Sr₂LaGaO₅ (P2₁/c, #14)
functional: ML-DFT-HSE06
mean atomic volume: 16 Å3/atom

Ti₂₂VN₇(10-12) slab (P6₃/mmc, #194)
functional: ML-DFT-r2SCAN
azimuthally averaged tensile surface stress: 1.6 N/m

Cr(110) on an YTaO₄(010) substrate
functional: ML-r²SCAN+rVV10
remark: this method failed a lab check
Young's contact angle: 121 °

Mn(GeO₃)(SO₄) (P2₁/m, #11)
functional: ML-r²SCAN+U+rVV10
fractional change in magnetic moment per fractional change in volume: 0.2

BaSrMgTe₃ (Pnma, #62)
functional: ML-r²SCAN+rVV10 and r²SCAN
wavenumber of the most intense infrared band: 206 1/cm

Co10Ge3O16 (R-3m)
functional: ML-r²SCAN+U shifted to the HSE06 gap
predicted blueshift of the absorption onset from the bandgap: 0.68 eV

In₂AlRhO₆ (R3, #146), at 300 K
functional: ML-r²SCAN+U
lattice thermal conductivity at a crystallite size of 100 nm: 7 W/m-K

LuWO₄Br (I-43m, #217)
functional: ML-DD-r²SCANH with spin-orbit coupling
Eg^dir − Eg (DD-r2SCANH): 0.12 eV

SiC(110) (F-43m) with a monoclinic HfO₂(10-1) overlayer
functional: ML-r²SCAN+rVV10
interface dipole Δ: -1.4 eV

NASICON-type AgZr₂(PO₄)₃
functional: ML-DFT-r2SCAN
electronic polarizability: 25 Å³ per formula unit

LaInSn₃ (Ama2, #40)
functional: ML-DFT-r2SCAN
energy width ΔE of the hyperbolic window: 0.00 eV

O (C2221)
functional: ML-r²SCAN with spin–orbit coupling
SOC-induced valence-band spin splitting: 0.0 meV